Estimates, from a fitted model

For each compound: ML-estimated total thermal conductivity [W/(m K)]; ML-estimated incompressibility [GPa]
NdFe₀.₉₅In₀.₀₅O₃ | 4.8 178
K₂Ni₂O₃ | 3.9 46.3
Li₂Zr₆O₁₃ | 3.2 145
Ga₁.₅Sb₀.₅Se₀.₃ | 11 49.8
Te₃Sb₂S₃F₁₂ | 0.8 16.5
GaS0.36Se0.64 | 9 32.9
Rb3ErSi2O7 | 1.6 70
NaTbO₂ | 4.6 95
Zn0.22Cd0.78O | 4.6 152
YCoSb | 2.4 98
FeTb2S4 | 1.6 78
YPdP | 3.1 119
Fe₂Zr₂O₅S₁.₂₅Se₀.₇₅ | 3.2 121
Pt₃S | 11 170
Sr4B6HF25 | 1.7 35.5
CeCoSb [P6₃/mmc] | 2.2 75
K₆Ho₂₁Te₃₄Cl | 1.1 32.4
LiBiTe₂ [Fm3̄m] | 0.71 31.0
Eu₂BeSb₂ | 1.6 44.2
Nb₂PdSe₆ [C2/m] | 5.4 46.8
KAlSiS₄ | 1.6 22.6
BaMn₂Si₂ | 3.7 60
Zn0.6Mg0.4Se | 3.9 57
FeAsO₃ | 3.8 71